Surrogate-model predictions

ML-r2SCAN+rVV10 run on Fd-3m YNi₂(111)/Fd-3m LuRh₂(111) finished: ideal work of separation = 4.83 J m⁻²